Machine-learning estimates, not calculations

compound  theory  remark  result
film of TiN(001) on Al-terminated Ta2AlC(0001) (211 MAX type)  ML-estimated r2SCAN+rVV10  this method has passed no lab check, and failed one on pairs that react  interface separation energy 1.6 J/m2
NiSb(0001)/Ge(100) junction  ML-estimated r2SCAN+rVV10  this method failed a lab check: work of separation  work of separation per unit area 2.82 J/m2
Pm-3m LaPd3(110) on P-43m Cu3NbSe4(110)  ML-estimated r2SCAN+rVV10  this method failed a lab check: work of separation  work of separation per unit area 1.86 J/m2
Fm-3m Pt(100) on Pm-3m HfIr3(111)  ML-estimated r2SCAN+rVV10  -  work of separation per unit area 4.97 J/m2
film of Co(0001) on Li3PO4(010) (lithiophosphate type)  ML-estimated r2SCAN+rVV10  this method failed a lab check: a work of adhesion's change between two substrates  interface separation energy 0.69 J/m2
ZrTe(10-10)/KNbO3(010) junction  ML-estimated r2SCAN+rVV10  this method failed a lab check: work of separation  work of separation per unit area 0.6 J/m2
Fm-3m LaN(100) on P-43m Cu3NbS4(100)  ML-estimated r2SCAN+rVV10  -  work of separation per unit area 1.33 J/m2
Cmcm NbB(010) on Pbca ZnSb(010)  ML-estimated r2SCAN+rVV10  this method failed a lab check: work of separation  work of separation per unit area 2.69 J/m2
Ti2AlN(0001)/TiSi2(111) [Fddd] junction  ML-estimated r2SCAN+rVV10  -  work of separation per unit area 3.94 J/m2
LaP(100)/BaAl2Te4(100) junction  ML-estimated r2SCAN+rVV10  -  work of separation per unit area 0.31 J/m2
Ba(110) on WSi-ended W5Si3(110) (W5Si3 structure)  ML-estimated r2SCAN+rVV10  this method has passed no lab check, and failed one on pairs that react  interface separation energy 2.08 J/m2